Estimates for ideal, clean interfaces

With surrogate r2SCAN+rVV10, we obtain for the palladium monosilicide (101) (Pnma)/titanium hydride (101) (I4/mmm) interface a work of separation of 1.97 J/m².
With surrogate r2SCAN+rVV10, we obtain for the aluminum(111) (Fm-3m)/manganese(II) fluoride (100) (P42/mnm) interface (remark: this method failed a lab check: work of separation) a work of separation of 0.85 J/m².